Estimates, from a fitted model

For each compound: ML-estimated lattice constant a [nm]; ML-estimated Debye temperature θ_D [kelvin]
Tm2Cu2Sn (P4/mbm), 0.75, 260
Nb2CaSr3O9 (P-3m1), 0.567, 463
Sr2Sn4Sb3Au (P-4m2), 0.513, 187
CsBaSb (P4/nmm), 0.622, 118
holmium iron garnet (Fe5Ho3O12), 1.25, 507
Fe0.9Ni0.1C2 (I4/mcm), 0.485, 679
GdInGa (P6/mmm), 0.445, 240
CrC0.0094N0.9257 (Fm-3m), 0.448, 763
Ga3RbH6S2O14 (R-3m), 0.72, 456
Ru0.06Fe0.94Ge (P213), 0.523, 395
CuFe2Ge (F-43m), 0.573, 351
TiSO (P213), 0.588, 477
HgSb2S4 (Fd-3m), 1.01, 156
TbGa2Cu (P4/nmm), 0.543, 334
B1.98Ca3Co7Te0.02 (R-3m), 0.543, 375
CrZnO3 (R-3c), 0.513, 552
MnTl3NaI6 (R-3c), 1.09, 105
MnGaNd3S7 (P63), 1.00, 285
ScTe5 (P6/mmm), 0.546, 144
Sm2Si2Ag (P4/mbm), 0.72, 342
BiLaO3 (R-3c), 0.67, 256
BaSnGa2O6 (R-3), 0.558, 385
TaCsS2 (P63/mmc), 0.373, 252
Au3CoNaC6N6 (P312), 0.65, 185
Be3Na4As3ClO12 (P-43n), 0.87, 433
Ca3AsSi (Pm-3m), 0.568, 340
Dy10.68IrCd2.32 (P63/mmc), 0.92, 188
Mn3CeBa4S12 (R-3m), 0.82, 252
Mn2MgGe2O7 (P-421m), 0.77, 470
In5IrY (P4/mmm), 0.458, 251
BaNdFeCuS5 (P4mm), 0.68, 280
KSiBO4 (P63), 0.514, 625